Machine-learning estimates (not simulated directly)

ML-HSE06 hybrid DFT run on rhombohedral SnNi2PbO6 (R3, No. 146), (10-17) face, from the bulk band edges finished: ionisation energy = 7.47 eV
ML-HSE06 hybrid DFT run on BaSrTaNbF12 (P-3m1), (10-10) surface, from the bulk band edges finished: ionisation energy = 4.94 eV
ML-r2SCAN meta-GGA run on trigonal LiGaTe3WSe (P-3m1, No. 164), (10-11) face, from the bulk band edges finished: ionisation energy = 5.03 eV
ML-HSE06 hybrid DFT run on orthorhombic AmRaFrF8 (Pnma, No. 62), (0 1 0) face, from the bulk band edges finished: ionisation energy = 8.61 eV
ML-HSE06 hybrid DFT run on monoclinic TcSbO2F8 (P21/c, No. 14), (0 0 1) face, from the bulk band edges finished: ionisation energy = 11.43 eV
ML-HSE06 hybrid DFT run on Ca2MgAsO4 (P-1), (111) surface, from the bulk band edges finished: ionisation energy = 3.68 eV
ML-r2SCAN meta-GGA run on monoclinic GeSeO3 (P21/c, No. 14), (1 0 -1) face, from the bulk band edges finished: ionisation energy = 6.77 eV
ML-r²SCAN+rVV10 run on monoclinic ZnSe2 (zinc diselenide) (C2/c, No. 15), (2 0 -1) face, from the bulk band edges finished: ionisation energy = 5.32 eV
ML-r2SCAN meta-GGA run on Al2SnS (I-42d), (101) surface, from the bulk band edges finished: ionisation energy = 4.96 eV
ML-HSE06 hybrid DFT run on monoclinic CdC6O4N2H2 (P21/c, No. 14), (0 0 1) face, from the bulk band edges finished: ionisation energy = 7.65 eV
ML-HSE06 hybrid DFT run on ZnSnF6 (R-3), (10-14) surface, from the bulk band edges finished: ionisation energy = 11.91 eV
ML-HSE06 hybrid DFT run on hexagonal Mo2Rb3Cl9 (P63/mmc, No. 194), (20-23) face, from the bulk band edges finished: ionisation energy = 6.36 eV
ML-HSE06 hybrid DFT run on orthorhombic MgLaB3O7 (Cmme, No. 67), (0 0 1) face, from the bulk band edges finished: ionisation energy = 8.04 eV
ML-r2SCAN meta-GGA run on hexagonal ZnH12C12N6 (P-62m, No. 189), (10-10) face, from the bulk band edges finished: ionisation energy = 5.96 eV
ML-r2SCAN meta-GGA run on rhombohedral CdTiO3 (cadmium titanate) (R-3, No. 148), (10-14) face, from the bulk band edges finished: ionisation energy = 7.22 eV
ML-HSE06 hybrid DFT run on C6H4Cl3N (P21), (100) surface, from the bulk band edges finished: ionisation energy = 6.58 eV
ML-HSE06 hybrid DFT run on monoclinic GaScO3 (C2/c, No. 15), (0 0 1) face, from the bulk band edges finished: ionisation energy = 7.51 eV
ML-r²SCAN+U run on orthorhombic MnNiZnO4 (Imma, No. 74), (0 1 0) face, from the bulk band edges finished: ionisation energy = 5.90 eV
ML-r²SCAN+rVV10 run on BSb (F-43m), (100) surface, from the bulk band edges finished: ionisation energy = 4.64 eV
ML-r²SCAN+rVV10 run on orthorhombic ordered Mg0.8Cd0.2S (Cmc21, No. 36), (0 2 1) face, from the bulk band edges finished: ionisation energy = 6.73 eV
ML-HSE06 hybrid DFT run on trigonal Ti2Mg3P4O17 (P-31m, No. 162), (11-22) face, from the bulk band edges finished: ionisation energy = 9.09 eV
ML-r2SCAN meta-GGA run on FeHf14ZrO32 (P1), (02-1) surface, from the bulk band edges finished: ionisation energy = 6.29 eV
ML-HSE06 hybrid DFT run on Gd2PuO5 (Pnma), (100) surface, from the bulk band edges finished: ionisation energy = 5.61 eV
ML-HSE06 hybrid DFT run on tetragonal Zn2RaP2 (I4/mmm, No. 139), (1 1 0) face, from the bulk band edges finished: ionisation energy = 3.78 eV
ML-HSE06 hybrid DFT run on tetragonal SiZrO4 (P42/mnm, No. 136), (2 1 0) face, from the bulk band edges finished: ionisation energy = 8.33 eV
ML-HSE06 hybrid DFT run on tetragonal RbNbF6 (rubidium hexafluoroniobate) (P42/mcm, No. 132), (0 0 1) face, from the bulk band edges finished: ionisation energy = 10.40 eV
ML-r2SCAN meta-GGA run on orthorhombic Li2ZnGeO4 (lithium zinc germanate) (Pmn21, No. 31), (1 0 0) face, from the bulk band edges finished: ionisation energy = 6.94 eV
ML-HSE06 hybrid DFT run on C14H20N2O3 (C2), (001) surface, from the bulk band edges finished: ionisation energy = 5.75 eV
ML-HSE06 hybrid DFT run on trigonal AgSbF4 (P-31m, No. 162), (2-1-12) face, from the bulk band edges finished: ionisation energy = 6.95 eV
ML-r2SCAN meta-GGA run on cubic Ti2HfO6 (F-43m, No. 216), (1 0 0) face, from the bulk band edges finished: ionisation energy = 7.51 eV
ML-HSE06 hybrid DFT run on triclinic B2P2H7F3 (P1, No. 1), (1 1 4) face, from the bulk band edges finished: ionisation energy = 8.11 eV
ML-HSE06 hybrid DFT run on hexagonal MgLi2Se2 (P-62m, No. 189), (11-21) face, from the bulk band edges finished: ionisation energy = 5.63 eV